According to ML-HSE06 with spin–orbit coupling, the InAlAs (In content 43.75%)/InAlAs (In content 18.75%) heterojunction, (001) orientation, at the in-plane lattice constant of In0.0625Al0.9375As0.875Sb0.125 has an estimated band gap of In0.4375Al0.5625As of 1.64 eV.
According to ML-HSE06 with spin–orbit coupling, the InGaAs (In content 87.5%)/CdMgSe (Cd content 81.25%) heterojunction, (001) orientation, at the in-plane lattice constant of InSb has an estimated band gap of In0.875Ga0.125As of 0.075 eV.